Machine-learning estimates, not calculations

Pm-3m BaNbO3(110) on R-3 Mo3Te4(01-12) by ML-r2SCAN+rVV10 => work of separation 0.99 J/m²
film of Zr$_3$Te(100) (I$\bar{4}$) on Hf$_3$Te$_2$(001) (I4/mmm) by ML-r2SCAN+rVV10 => work of separation 1.1 J/m²
I4/mcm CuAl2(110) on P4/nmm ZrSiS(001) by ML-r2SCAN+rVV10 => work of separation 0.79 J/m²
P63mc AlN(10-10) on C2/c BiVO4(110) by ML-r2SCAN+rVV10 => work of separation 1.52 J/m²
film of Ni$_3$Sn$_4$(100) (C2/m) on Tm$_2$O$_2$S(0001) (P$\bar{3}$m1) by ML-r2SCAN+rVV10 (remark: this method failed a lab check: work of separation) => work of separation 1.35 J/m²
film of ScB$_2$(11$\bar{2}$0) (P6/mmm) on CaMg$_2$N$_2$(10$\bar{1}$1) (P$\bar{3}$m1) by ML-r2SCAN+rVV10 (remark: this method failed a lab check: work of separation) => work of separation 1.67 J/m²
I-42m V3S(100) on R-3m KErTe2(10-14) by ML-r2SCAN+rVV10 (remark: this method failed a lab check: work of separation) => work of separation 1.68 J/m²
film of TaMoN(001) (P4/nmm) on Ba$_3$In$_2$O$_6$(001) (I4/mmm) by ML-r2SCAN+rVV10 (remark: this method failed a lab check: work of separation) => work of separation 1.56 J/m²
Fm-3m Rh(111) on P-62m CaAgP(0001) by ML-r2SCAN+rVV10 (remark: this method failed a lab check: work of separation) => work of separation 1.82 J/m²
film of Ge$_2$Sb$_2$Te$_5$(0001) (P$\bar{3}$m1) on Cs$_2$HgO$_2$(001) (I4/mmm) by ML-r2SCAN+rVV10 => work of separation 0.21 J/m²
film of MnAl(201) (P4/mmm) on WC(11$\bar{2}$0) (P$\bar{6}$m2) by ML-r2SCAN+rVV10 => work of separation 3.82 J/m²
Pm-3m TlBr(110) on R-3m RbSmS2(0001) by ML-r2SCAN+rVV10 => work of separation 0.31 J/m²